Surrogate-model predictions for materials that may not exist (not calculations)

We ran ML-DFT-r2SCAN on Ru₃Ni₃In₅Mg₄Li₅ [#216] and found that its predicted energy band gap is 0.0 eV. When the (110) surface of MoZr₁₅N₁₆ [#65] is calculated with ML-RPBE, the RPBE ΔE_ads(*O) is -1.3 eV. We ran ML-DFT-HSE06 on the (10-1) surface of Ba2SiTe4 [P21/c] (from the bulk band edges) and found that its IP is 4.5 eV. When Y(0001) on an orthorhombic perovskite-structured YAlO₃(010) substrate is calculated with ML-r2SCAN+rVV10 (remark: this method failed a lab check), the work of interfacial separation per unit area is 3.1 J/m2. When Mo₆MgPtBa₂ [#166] is calculated with ML-DFT-r2SCAN, the intraband plasma frequency is 2.7 eV. We ran ML-DFT-r2SCAN on SeMg₂ [#191] and found that its enthalpy of formation is -0.7 eV atom⁻¹. We ran ML-r2SCAN+rVV10 with HSE06 band edges on Ir(111) on LaOBr(001) (matlockite structure) and found that its Schottky barrier to the conduction band is 2.1 eV. When amorphous antimony-tellurium-sulfur (36 at.% Sb, 31 at.% Te and 33 at.% S) is calculated with ML-DFT-HSE06 (remark: a learned potential made the glass), the predicted E_gap (excl. tail states) is 1.6 eV. We ran an ML model of a learned potential on amorphous Si₂₈.₈Al₅.₅O₆₅.₈ and found that its volumetric mass density is 2.2 g/cm³. When the (112) surface of orthorhombic perovskite ScYO₃ (from the bulk band edges) is calculated with ML-DFT-HSE06, the IP is 7.3 eV. We ran ML-HSE06 + SOC on the MgₓZn₁₋ₓO (x = 0.0625)/MgₓZn₁₋ₓO (x = 0.125) interface, strained to ZnO (101̄0) (remark: this method failed a lab check) and found that its valence band offset (Mg₀.₀₆₂₅Zn₀.₉₃₇₅O relative to Mg₀.₁₂₅Zn₀.₈₇₅O) is 0.1 eV. We ran ML-r2SCAN+rVV10 on Bi₅AuBa₂ [#107] and found that its intraband plasma frequency is 4.1 eV. When V_O⁰ in TiBiFeO₅ [#7] (O-rich) is calculated with ML-r2SCAN+U, the formation energy E_f is 3.8 eV. When InSc₆S₃ [#11] is calculated with ML-DFT-r2SCAN, the electron-phonon resistivity at 300 K is 133 μΩ-cm. We ran ML-DFT-r2SCAN on V_Sc⁰ in AlSc₇As₈ [#216] (Sc-rich) and found that its formation energy E_f is 5.0 eV. We ran ML-r2SCAN+rVV10 on the cubic LaP(100)/orthorhombic Zn₂SnO₄(001) [spinel (100)] interface (remark: this method failed a lab check) and found that its interface separation energy is 1.5 J/m2. When the (011̄3) surface of Zn₆Li₂Na₉CsH₂₄ [#164] is calculated with ML-DFT-r2SCAN, the surface energy is 0.3 J/m2. We ran ML-r2SCAN with HSE06 band edges on O-terminated diamond(110) contacted by HfN (remark: this method failed a lab check) and found that its Schottky barrier to the conduction band is 3.9 eV. We ran ML-r2SCAN, quasi-harmonic to first order on PtSnO4 [P2/m] and found that its mean linear thermal expansion coefficient at 300 K from r2SCAN is 4 10⁻⁶/K. We ran ML-DFT-r2SCAN on AgCa₂O₂F₂ [#139] and found that its predicted energy band gap is 0.0 eV. We ran ML-r2SCAN+rVV10 on amorphous indium-antimony-tellurium (7 at.% In, 19 at.% Sb and 74 at.% Te) (remark: a learned potential made the glass) and found that its energy of formation is 0.0 eV atom⁻¹. When Hᵢ in PdCd₂MgSe₄ [#82] (growth conditions giving the lowest defect formation energy) is calculated with ML-r2SCAN+rVV10 with HSE06 band edges (remark: further charges may be stable), the defect formation energy at mid-gap is 1.1 eV. We ran ML-DFT-r2SCAN on amorphous nickel-hafnium-nitrogen (15 at.% Ni, 11 at.% Hf and 74 at.% N) (remark: a learned potential made the glass; the modulus is about 15% above a fully relaxed glass's) and found that its modulus of elasticity in tension is 72 GPa. We ran ML-DFT-r2SCAN on Mn9CuB3Rh2W3 [Pnma] and found that its enthalpy of formation is -0.2 eV atom⁻¹. When ZrLiRbF₆ [#148] (temperature: 300) is calculated with ML-DFT-r2SCAN, the direction-averaged phonon thermal conductivity of the isotopically pure crystal at 300 K from the Boltzmann transport equation with r2SCAN is 1.1 W m-1 K-1. We ran ML-r2SCAN+rVV10 on AlP3S4Cl4 [P-1] and found that its electron effective mass is 4 m_0. When V_Hg⁰ in Hg₂Ca₂BaGe₃O₁₁ [#63] (Hg-rich) is calculated with ML-DFT-r2SCAN, the formation energy E_f is 3.4 eV. When Br_O in corundum-type Rh₂O₃ is calculated with ML-r2SCAN with HSE06 band edges (remark: further charges may be stable), the acceptor ionization energy (0/−1) is 2.4 eV. When amorphous Hf₁₉.₂Al₁₈.₄Si₃.₃O₃₁.₉N₂₇.₂ is calculated with ML-r2SCAN+rVV10 (remark: a learned potential made the glass), the modulus of elasticity in tension is 170 GPa. When pyrochlore Ti₂Tb₂O₇ is calculated with ML-DFT-r2SCAN, the electron effective mass is 1.3 m_0. We ran ML-DFT-r2SCAN on Pd₃Ti₂Sb [#12] and found that its bulk modulus B is 149 GPa. We ran ML-r2SCANh on YGa7Al24N32 [Cm] and found that its enthalpy of formation is -1.4 eV atom⁻¹.